Rough figures, taken from calculations and perturbed at random.

Density functional theory with approximate r2SCAN puts the energy of segregation to the interface from within GaAs for Zn replacing Al or Ga at the interface of Al0.5Ga0.5As grown on GaAs(001) (areal density 1.56 × 10¹⁴ cm⁻²) at about -0.02 eV.
Here the energy of segregation to the interface from within In0.25Ga0.75N for F as an interstitial at the interface of In0.25Ga0.75N on GaN(0001) (0.95×10¹⁴ per cm²) is given by approximate r2SCAN as about 0.07 eV.
Density functional theory with approximate HSE06 puts the energy of segregation to the interface from within GaN for Be in place of Al or Ga at the interface of Al0.25Ga0.75N on GaN(0001) (2.85×10¹⁴ per cm²) at 0.06 eV.
With exchange and correlation described by approximate HSE06, the energy of segregation to the interface from within In0.5Ga0.5As for S replacing As or P at the interface of In0.5Ga0.5As grown on InP(001) (areal density 1.43 × 10¹⁴ cm⁻²) is about 0.0 eV.
The approximate HSE06 number for the solute segregation energy ΔE_seg referenced to a bulk-like site in Ge of C in place of Ge at the interface of GaAs on Ge(001) (1.55×10¹⁴ per cm²) is -0.3 eV.
In the approximate r2SCAN description of interstitial Cu at the Ge/Si(111) interface (areal density 1.95 × 10¹⁴ cm⁻²) (remark: another sort of site lies lower), the solute segregation energy ΔE_seg referenced to a bulk-like site in Si is about -0.01 eV.
If you need the energy of segregation to the interface from within GaN for Cd replacing Al or Ga at the interface of AlN grown on GaN(0001) (areal density 2.85 × 10¹⁴ cm⁻²), approximate r2SCAN gives about -0.1 eV.
For reference, the approximate r2SCAN energy of segregation to the interface from within In0.5Ga0.5P for Mg substituting for Al, Ga or In at the In0.5Al0.5P/In0.5Ga0.5P(001) interface (areal density 0.78 × 10¹⁴ cm⁻²) is about 0.02 eV.
For interstitial Cu at the Ge/Si(001) interface (areal density 1.69 × 10¹⁴ cm⁻²) (remark: another sort of site lies lower), the solute segregation energy ΔE_seg referenced to a bulk-like site in Si at the approximate r2SCAN level of theory is 0.03 eV.
Modelling P in place of Ge or Si at the interface of Si0.5Ge0.5 on Si(110) (1.19×10¹⁴ per cm²) (remark: the alloy is an ordered stand-in) with approximate HSE06, one finds that the energy of segregation to the interface from within Si0.5Ge0.5 is about 0.0 eV.
